We used a machine-learned model to estimate what the named method would give for every value below; these are not calculations or measurements. Some random noise has been added.

With ML-predicted HSE06, the binding energy for neutral defects (> 0 is attractive) for N_{O}-Sb_{O} in ZrSiO4 (I4_1/amd, #141) is 1.3 eV.
Entry for substitutional carbon at the interface that Si(111) forms with NbGe2 (remark: an idealized interface): ML-predicted r2SCAN interface segregation energy = -0.7 eV.
ML-predicted HSE06 puts the binding energy (neutral pair from neutral constituents, energy released on pairing) for an Ag–Ca defect pair (Ag_i–Ca_Mo) in molybdenite (molybdenum disulfide) (P63/mmc, no. 194) at 1.4 eV.
Property: interfacial work of separation; system: a film of Mo(110) on LaScO3(001) with a sheet density of 9.7e14 hydrogen atoms per cm² at the interface (remark: this method failed a lab check: a work of adhesion's change between two substrates); ML-predicted r²SCAN+rVV10 value: 1.25 J m-2.
Within the ML-predicted r2SCAN approximation, the energy of segregation (dopant at the optimal interface site minus dopant in the semiconductor) for the indium-on-Si substitution at the interface between Pd and Si(001) (remark: an idealized interface) takes the value -2.1 eV.
Modelling tin at a site normally held by Si at the plane of contact between Sc3RuC4 and Si(110) (remark: an idealized interface) with ML-predicted r2SCAN, one finds that the energy of segregation (dopant at the optimal interface site minus dopant in the semiconductor) is -0.21 eV.
Method: ML-predicted r2SCAN; property: relaxed work of separation; structure: RuB2(110) coated with Pb(111), with 0.40 ML of carbon at the boundary (remark: not checked against measurements); value: 1.3 J m-2.
At the ML-predicted r2SCAN level, the dopant segregation energy (positive if the dopant prefers the semiconductor interior to every interface site) for an interstitial gold atom at the junction of PdTe (relaxed from COD 1538227) and Si(111) (remark: an idealized interface) is -2.2 eV.
[ML-predicted HSE06] The complex binding energy (positive = bound) for neutral pair from neutral constituents for interstitial Cu next to interstitial Pd in alpha-SnO (P4/nmm) is about 0.74 eV.
With ML-predicted HSE06, the E_bind (neutral defects, energy released on pairing) for Al on Ge's site next to Sc on Ge's site in rutile GeO2 (P42/mnm) is 0.07 eV.
For the interface between Ag(111) and rutile-type TiO2(110) containing fluorine impurities at 7.8e14 cm⁻² (remark: not checked against measurements), the work of separation (relaxed, with the impurity staying on whichever surface gives the lower energy) expected from ML-predicted r2SCAN is 1.3 J m-2.
The ML-predicted HSE06 functional places the total binding energy (neutral cluster relative to all its separate neutral parts, positive if bound) for a vacant site bordered by two Be and one C in substitutional positions in diamond-cubic Ge (Fd-3m) at 1.4 eV.
Result for the Pb(001)/TiO2-terminated SrTiO3(001) junction incorporating 13.2 atoms of boron per square nanometre (remark: this method failed a lab check: a work of adhesion's change between two substrates), ML-predicted r²SCAN+rVV10 level, relaxed separation energy per unit area: 1.4 J m-2.
Applied to sulfur occupying one Si site at the SiGe(001) face beneath a layer of a-Ti0.8Si0.2O2 (remark: an idealized interface; a learned potential made the glass), ML-predicted r2SCAN gives the interfacial dopant segregation energy as about -0.8 eV.
ML-predicted HSE06 predicts the binding energy (positive if they attract) (between neutral defects) for a nearest-neighbor N(Ge)–N(i) pair in zinc-blende Si0.5Ge0.5 (F-43m, No. 216, compositionally ordered alloy) to be about 2.5 eV.
Modelling bismuth substituting for Si at the plane of contact between NiGe (MnP type) and Si(001) (remark: an idealized interface) with ML-predicted r2SCAN, one finds that the segregation energy (negative when the best interface site is more stable than a site inside the semiconductor) is about -1.07 eV.
